Properties predicted by machine learning for materials that may not exist (not first-principles results)

When the interface of K$_x$Na$_{1-x}$TaO$_3$ (x = 0.5) with KTaO$_3$ on PbSnO$_3$(001) is calculated with an ML model of a dielectric-dependent hybrid with spin–orbit coupling (remark: this method failed a lab check), the valence band discontinuity ΔE$_v$ (positive if higher in K$_{0.5}$Na$_{0.5}$TaO$_3$) is 0.0 eV.
When InMoIrN6 (space group P-31c) is calculated with ML-HSE06 hybrid DFT, the predicted VBM–CBM gap is 0.0 eV.
When Ca$_3$Cr$_2$Mg$_2$O$_{12}$Sr (space group #2) is calculated with ML-r2SCAN meta-GGA, the enthalpy of formation is -2.7 eV/atom.
We ran ML-r2SCAN+D3 on Ge$_{23}$Sb$_{10}$Te$_{57}$S$_{10}$ glass (at.%) (remark: a learned potential made the glass) and found that its formation energy is 0.0 eV/atom.